triclinic Cd7As2I3Cl4 [P-1, triclinic]
functional: ML-r2SCAN+rVV10
mean electron effective mass: 0.31 electron masses